Calculated results with some random noise added

1. hexagonal La2O3 [P-3m1], V_O defect immediately neighbouring one N atom in place of a host O atom: approximate HSE06 (remark: N_O–v_O(+6) has rearranged away from the named sites; N_O–v_O(+6) may not be converged; a level of N_O–v_O may be missing) ε(+6/+4) referenced to the valence band edge 1.37 eV
2. α-quartz SiO2, Cu atom at an interstitial site beside Mg on the Si site: approximate HSE06 (remark: the host may rearrange around Mg_Si–Cu_i(-3); Mg_Si–Cu_i(-3) may not be converged; Mg_Si–Cu_i can rearrange into a lower defect; the host may rearrange around Cu_i(-1)) binding energy (positive if they attract) (Mg_Si(-2) + Cu_i(-1) → Mg_Si–Cu_i(-3)) -0.5 eV
3. anatase TiO2, Ti vacancy: approximate HSE06 (remark: the host may rearrange around v_Ti(0)) transition level above valence band (0/-4) 2.03 eV
4. monoclinic ZrO2 [P21/c], Si on the Zr sublattice with C substituting for O as its nearest neighbour: approximate HSE06 (remark: the host may rearrange around C_O(+4)) binding energy (positive if they attract) (C_O(+4) + Si_Zr(0) → C_O–Si_Zr(+4)) 2.98 eV
5. ZrSiO4 [I41/amd], interstitial H next to substitutional P on the Si site: approximate HSE06 transition level above valence band (0/-2) 6.07 eV
6. wurtzite AlN, extra N atom between lattice sites and B occupying one Al site side by side: approximate HSE06 (remark: the host may rearrange around B_Al–N_i(-3); B_Al–N_i(-3) may not be converged) -1/-3 ionization level above the VBM 4.48 eV
7. HfZrO4 [Pc], vacancy of Hf next to a vacancy of O, an ordered alloy: approximate HSE06 (remark: the host may rearrange around v_Hf–v_O(+2); a lower state of v_Hf–v_O(+2) may be missing; the host may rearrange around v_Hf–v_O(+1)) transition level above valence band (+2/+1) 0.86 eV
8. Si2N2O [Cmc21], Al in place of one Si atom next to substitutional N on the O sublattice: approximate HSE06 charge-conserving binding energy for Al_Si(-1) + N_O(-1) → Al_Si–N_O(-2) -1.69 eV
9. CaF2 [Fm-3m], single H interstitial as a nearest neighbour of substitutional O on the F site: approximate HSE06 0/-2 thermodynamic level (from VBM) 7.88 eV
10. cubic BN, complex of an O atom occupying a N site and the N vacancy: approximate HSE06 (remark: O_N–v_N(-2) can rearrange into a lower defect; O_N–v_N(-2) has rearranged away from the named sites; O_N–v_N can rearrange into a lower defect; at or just beyond a band edge in HSE06) transition level above valence band (0/-2) 6.44 eV
11. cubic diamond (C), single Si atom replacing C next to Mg at a site normally held by C: approximate HSE06 +1/0 level relative to the VBM 0.4 eV
12. bixbyite In2O3 [Ia-3], nearest-neighbor pair of a missing O atom and N at an O site: approximate HSE06 pair binding energy (N_O(-1) + v_O(+2) → N_O–v_O(+1)) 1.27 eV
13. HfO2 [Pca21], strontium on the hafnium site beside lanthanum in place of one hafnium atom: approximate HSE06 position of the -1/-3 level above the VBM 1.21 eV
14. α-Al2O3, one N atom in place of a host O atom with the V_O defect as its nearest neighbour: approximate HSE06 ε(+4/+3) above the valence band maximum 0.67 eV
15. diamond cubic Si, nearest-neighbor pair of an extra, interstitial Ni atom and Ga in place of one Si atom: approximate HSE06 (remark: at or just beyond a band edge in HSE06) +1/0 level, VBM-referenced -0.06 eV
16. zinc-blende ZnS, Al_Zn-H_i pair: approximate HSE06 transition level below conduction band (+2/0) 2.04 eV
17. bixbyite Sc2O3, Zr substituting for Sc next to a vacant O site: approximate HSE06 binding energy of the complex formed via Zr_Sc(0) + v_O(0) → Zr_Sc–v_O(0) 0.58 eV
18. beta-Si3N4, vacancy of Si next to interstitial H: approximate HSE06 (remark: the host may rearrange around v_Si–H_i(-1); v_Si can rearrange into a lower defect) binding energy of the pair in charge state -1 3.56 eV
19. zinc-blende BAs, Br_i in the +1 charge state: approximate r2SCAN migration enthalpy (in all three dimensions) 0.99 eV
20. 4H-SiC [P63mc], P on C's site next to vanadium (V, which isn't a vacancy) on Si's site: approximate HSE06 binding energy (positive if they attract) (P_C(+1) + vanadium_Si(0) → P_C–vanadium_Si(+1)) 1.01 eV
21. InGaZnO4 [P2/m], Ga_Zn-V_In pair, an ordered alloy: approximate HSE06 (remark: Ga_Zn–v_In can rearrange into a lower defect) pair binding energy (Ga_Zn(+1) + v_In(-2) → Ga_Zn–v_In(-1)) 0.52 eV
22. zinc-blende GaP, interstitial In atom, q = +1: approximate r2SCAN energy barrier for diffusion (excluding formation) (in all three dimensions) 0.91 eV
23. WSe2, interstitial He atom carrying total charge 0, bulk 2H: approximate r2SCAN energy barrier for diffusion (excluding formation) (within the (0 0 1) plane) 0.84 eV
24. rhombohedral LaAlO3, Hf on Al's site next to Hf on Al's site: approximate HSE06 (remark: the host may rearrange around Hf_Al–Hf_Al(0)) E_B (neutral) 0.62 eV